# Estimates from a network trained on simulations for known or invented materials (not simulated directly)

amorphous Y64As36 oxynitride with 25% N was studied in an ML model of a learned potential, where its density equals 4.88 g/cm³.
amorphous Si74Sr18La8 oxide was studied in an ML model of a learned potential, where its density equals 3.01 g/cm³.
Within an ML model of a learned potential, amorphous As41Al35Y24 oxynitride with 20% N is found to have a density of 4.15 g/cm³.
non-crystalline As–Sb–Se (8 at.% As, 7 at.% Sb and 85 at.% Se) was studied in an ML model of a learned potential, where its density equals 4.33 g/cm³.
Within an ML model of a learned potential, non-crystalline SiMgO$_x$ (Si:Mg = 93:7) is found to have a density of 2.21 g/cm³.
Within an ML model of a learned potential, amorphous Sb89Al11 oxynitride with 6% N is found to have a density of 4.65 g/cm³.
Within an ML model of a learned potential, non-crystalline Ga–Si–Te (33 at.% Ga, 19 at.% Si and 48 at.% Te) is found to have a density of 4.71 g/cm³.
Within an ML model of a learned potential, amorphous Si71Sr29 oxynitride with 13% N is found to have a density of 3.08 g/cm³.
Within an ML model of a learned potential, non-crystalline Ge–Sb–Se (7 at.% Ge, 18 at.% Sb and 75 at.% Se) is found to have a density of 4.66 g/cm³.
Within an ML model of a learned potential, non-crystalline Si-Y-O-N (cation ratio Si:Y = 82:18, N/(N+O) = 0.07) is found to have a density of 2.78 g/cm³.
Within an ML model of a learned potential, non-crystalline Si–As–Te–Se (5 at.% Si, 53 at.% As, 17 at.% Te and 25 at.% Se) is found to have a density of 4.51 g/cm³.
Within an ML model of a learned potential, amorphous Si40Sr31La29 oxide is found to have a density of 4.38 g/cm³.